Compound; Space group; Functional; Remark; Result
interface of β-Ga₂O₃ with β-Al₀.₅In₀.₅GaO₃, coherently strained to (010)-oriented β-Lu₂O₃; -; an ML model of a dielectric-dependent hybrid + SOC; this method failed a lab check; valence-band offset (β-Ga₂O₃ minus β-Al₀.₅In₀.₅GaO₃) -0.16 eV
MnSb on InP(110); -; ML-r²SCAN; -; interfacial energy γ 1.44 J/m^2
LaGe on InAs(110); -; ML-r²SCAN; -; interfacial energy γ -0.60 J/m^2
RbSbO₃; No. 148; ML-r²SCAN+U+rVV10; -; bulk modulus B_0 76 GPa